At the ML-r²SCAN+rVV10 level, LiPb(10-11) grown on NdSe2(100), fit 2 (remark: this method failed a lab check) shows a work of separation of 0.85 J/m².

According to ML-r²SCAN+rVV10, TiN(100) grown on CaHCl(001) (remark: this method failed a lab check) has a work of separation of 0.35 J/m².

According to ML-r²SCAN+rVV10, PrMg2(111) grown on Au(111), fit 2 (remark: this method failed a lab check) has a work of separation of 2.95 J/m².

According to ML-r²SCAN+rVV10, P21/m TiS3(10-1) on F-43m ErNiSb(100) (remark: this method failed a lab check) has a work of separation of 1.65 J/m².

According to ML-r²SCAN+rVV10, Tm(10-10) grown on FeSn2(110) (remark: this method failed a lab check) has a work of separation of 2.96 J/m².

According to ML-r²SCAN+rVV10, Mg3NF3(100) grown on PbI2(0001) [4H polytype] (remark: this method failed a lab check) has a work of separation of 0.24 J/m².

At the ML-r²SCAN+rVV10 level, CuAu(101) grown on Sc2Si2O7(110) (remark: this method failed a lab check) shows a work of separation of 0.69 J/m².

At the ML-r²SCAN+rVV10 level, P63mc ZnO(11-20) on I41/amd TiTe2(112), fit 3 (remark: this method failed a lab check) shows a work of separation of 0.64 J/m².

According to ML-r²SCAN+rVV10, Ag(111) grown on MgPdF6(0001) (remark: this method failed a lab check) has a work of separation of 1.90 J/m².

At the ML-r²SCAN+rVV10 level, Co2MnSi(110) grown on InVO4(011) (remark: this method failed a lab check) shows a work of separation of 1.47 J/m².

According to ML-r²SCAN+rVV10, BiF3(101) grown on tetragonal GeO2(100) (remark: this method failed a lab check) has a work of separation of 0.85 J/m².

At the ML-r²SCAN+rVV10 level, CaF2(110) grown on AgGaSe2(101), fit 2 (remark: this method failed a lab check) shows a work of separation of 0.43 J/m².

At the ML-r²SCAN+rVV10 level, Ag3Sn(100) grown on Hf5Te4(110) (remark: this method failed a lab check) shows a work of separation of 1.07 J/m².

According to ML-r²SCAN+rVV10, Au(100) grown on BaTe(100), fit 2 (remark: this method failed a lab check) has a work of separation of 1.04 J/m².

At the ML-r²SCAN+rVV10 level, TbAs(100) grown on GeSb2Te4(0001) (remark: this method failed a lab check) shows a work of separation of 0.46 J/m².

According to ML-r²SCAN+rVV10, Cmcm CaSO4(010) on Fm-3m Na2S(110) (remark: this method failed a lab check) has a work of separation of 0.53 J/m².

At the ML-r²SCAN+rVV10 level, LaB6(111) grown on Ti2AlC(0001) (remark: this method failed a lab check) shows a work of separation of 3.64 J/m².

At the ML-r²SCAN+rVV10 level, K3P(10-10) grown on InGaO3(0001) (remark: this method failed a lab check) shows a work of separation of 0.91 J/m².

According to ML-r²SCAN+rVV10, In4Sn3O12(001) grown on RbLaO2(10-14), fit 2 (remark: this method failed a lab check) has a work of separation of 1.31 J/m².

At the ML-r²SCAN+rVV10 level, Cu2CdSiS4(010) grown on CdGeAs2(101), fit 2 (remark: this method failed a lab check) shows a work of separation of 0.37 J/m².

At the ML-r²SCAN+rVV10 level, XeF4(11-1) grown on rhombohedral Ga2O3(0001) (remark: this method failed a lab check) shows a work of separation of 0.84 J/m².

At the ML-r²SCAN+rVV10 level, PbZrO3(001) grown on B6As(10-11) (remark: this method failed a lab check) shows a work of separation of 1.76 J/m².

At the ML-r²SCAN+rVV10 level, P63/mmc InSe(0001) on P63/mmc Ta2GaC(0001) (remark: this method failed a lab check) shows a work of separation of 2.26 J/m².

At the ML-r²SCAN+rVV10 level, Pr2O2Se(0001) grown on cubic SrZrO3(100) (remark: this method failed a lab check) shows a work of separation of 1.69 J/m².